Machine-learning estimates for possibly hypothetical materials (not simulated directly).

## junction between Al0.5Ga0.5N and In0.125Al0.75Ga0.125N, strained to GaN (0001)
ML-HSE06 with spin–orbit coupling results
remark: this method failed a lab check
electron barrier from the first layer into the second: -0.11 eV